Q: What does ML-r2SCAN meta-GGA give for orthorhombic Sr2Y2O5 (space group Pnma, #62)?
A: The vibrational free energy (100 K) is 48.1 meV/atom.

Q: What does ML-r2SCAN meta-GGA give for tetragonal TmBi2O4Cl (space group P4/mmm, #123)?
A: The vibrational free energy (100 K) is 45.0 meV/atom.

Task: estimate the ML-r2SCAN meta-GGA result for cubic Ag3CdScSe4 (space group P-43m, #215).
Answer: vibrational free energy (100 K) 11.9 meV/atom

Task: estimate the ML-r2SCAN+rVV10 result for orthorhombic LaAgSe2 (space group Pmn21, #31).
Answer: vibrational free energy (100 K) 10.6 meV/atom